# Surrogate-model predictions for materials that may not exist (not first-principles results)

ML-r2SCAN+rVV10 with HSE06 band edges run on Cr (110)/YTaO₄ (1̄11) stack finished: electron Schottky barrier = 1.40 eV
ML-r2SCAN+rVV10 with HSE06 band edges run on Fe (110)/BaO (001) stack finished: electron Schottky barrier = 0.68 eV
ML-r2SCAN+rVV10 with HSE06 band edges run on Cu(111) on ThO2(111) (fluorite structure) finished: electron Schottky barrier = 2.56 eV
ML-r2SCAN+rVV10 with HSE06 band edges run on CuPd (110)/LaPO₄ (001) stack finished: electron Schottky barrier = 3.66 eV
ML-r2SCAN+rVV10 with HSE06 band edges run on Pt (111)/SrF₂ (110) stack finished: electron Schottky barrier = 5.29 eV
ML-r2SCAN+rVV10 with HSE06 band edges run on Cd (0001)/Sc₂O₃ (110) stack finished: electron Schottky barrier = 2.18 eV
ML-r2SCAN+rVV10 with HSE06 band edges run on Sn (100)/LiCl (001) stack finished: electron Schottky barrier = 4.02 eV
ML-r2SCAN+rVV10 with HSE06 band edges run on Pt₃Sn (111)/MgAl₂O₄ (001) stack finished: electron Schottky barrier = 3.86 eV
ML-r2SCAN+rVV10 with HSE06 band edges run on AgMg (110)/SrO-terminated SrTiO₃ (001) stack finished: electron Schottky barrier = 0.40 eV
ML-r2SCAN+rVV10 with HSE06 band edges run on Nb (110)/WO₃ (010) stack finished: electron Schottky barrier = -0.14 eV
ML-r2SCAN+rVV10 with HSE06 band edges run on Tl (0001)/MgWO₄ (010) stack finished: electron Schottky barrier = 0.62 eV
ML-r2SCAN+rVV10 with HSE06 band edges run on Co (0001)/KCl (001) stack finished: electron Schottky barrier = 2.78 eV
ML-r2SCAN+rVV10 with HSE06 band edges run on W(110) on LaOBr(001) (matlockite structure) finished: electron Schottky barrier = 1.36 eV
ML-r2SCAN+rVV10 with HSE06 band edges run on Ag(001) on GeO2(0001) (quartz structure) finished: electron Schottky barrier = 0.22 eV
ML-r2SCAN+rVV10 with HSE06 band edges run on Ru (0001)/LaGaO₃ (120) stack finished: electron Schottky barrier = 2.49 eV
ML-r2SCAN+rVV10 with HSE06 band edges run on Ru(0001) on V2O5(001) (shcherbinaite structure) finished: electron Schottky barrier = 0.48 eV